Surrogate-model predictions

Q: What does ML-predicted r2SCAN+rVV10 give for cubic SrN₂O₆(110)/perovskite NdRhO₃(100)?
A: The interface separation energy is 0.9 J/m2.